Formula; Functional; Remark; n-type SBH [eV]
Er5Ga3 on InGaAs2(110); ML-r2SCAN with HSE06 band edges; "this method failed a lab check; 4f levels left out"; -0.22
Nb4N5 on diamond(001); ML-r2SCAN with HSE06 band edges; this method failed a lab check; 4.26
ZrGe on ZnO(0001); ML-r2SCAN with HSE06 band edges; this method failed a lab check; -0.77
Ti3Cu4 on GaN(000-1); ML-r2SCAN with HSE06 band edges; this method failed a lab check; 0.54
ZrGe on β-Ga2O3(010); ML-r2SCAN with HSE06 band edges; this method failed a lab check; 0.16
K on SiGe(001); ML-r2SCAN with HSE06 band edges; this method failed a lab check; 0.86
ZrGa2 on Si(110), with H segregation; ML-r2SCAN with HSE06 band edges; this method failed a lab check; 0.33
ScCu2Ga on c-BN(110); ML-r2SCAN with HSE06 band edges; this method failed a lab check; 2.82
YIr on Si(001); ML-r2SCAN with HSE06 band edges; this method failed a lab check; 0.22
ZrH on GaN(10-10); ML-r2SCAN with HSE06 band edges; this method failed a lab check; 0.70
AuAl2 on Cd2SeTe(001); ML-r2SCAN with HSE06 band edges; this method failed a lab check; -0.09
NbS on c-BN(110); ML-r2SCAN with HSE06 band edges; this method failed a lab check; 3.09
ZrPd3 on InGaAs2(110); ML-r2SCAN with HSE06 band edges; this method failed a lab check; -0.05
YRh2 on diamond(110); ML-r2SCAN with HSE06 band edges; this method failed a lab check; 4.08
Ir on GaN(10-10); ML-r2SCAN with HSE06 band edges; this method failed a lab check; 1.48
WSi2 on O-terminated diamond(110); ML-r2SCAN with HSE06 band edges; this method failed a lab check; 3.25